Output of a DFT surrogate for materials that may not exist (not first-principles results):

With ML-r2SCAN with HSE06 band edges, we obtain for a film of Mo3Ge on GaN (000-1) (remark: this method failed a lab check) a barrier height ΦBn of 0.9 eV. Calculations on FrKGd3SnO7 (space group #2) with ML-DFT (r2SCAN) yield a bulk modulus K of 65 GPa. With ML-r2SCAN+rVV10, we obtain for rhombohedral CdCl2 (0001) grown on InSe (0001) (P63/mmc), coincidence cell 2 (remark: this method failed a lab check) a work of separation of 0.2 J/m2. Calculations on monoclinic CuNbO3 (110) covered by cubic SrTiO3 (100), coincidence cell 2 with ML-r2SCAN+rVV10 with HSE06 band edges yield a valence band offset (SrTiO3 relative to CuNbO3) of -1.4 eV. With ML-hybrid DFT (HSE06), we obtain for a Li substitutional on Zn in Ca5ZnO6 (space group #12) (remark: further charges may be stable) a (0/-) level relative to the valence band maximum of 0.5 eV. With ML-DFT (r2SCAN), we obtain for the (10-17) surface of PuIn2Sb (space group R3m) a work function φ of 3.8 eV. With ML-r2SCAN+rVV10, we obtain for amorphous Hf37Te63 (remark: a learned potential made the glass) a ρ of 8.2 g/cc. Calculations on AgBeInTe3 (space group #8) with ML-r2SCAN+rVV10 yield a rigidity modulus of 19 GPa.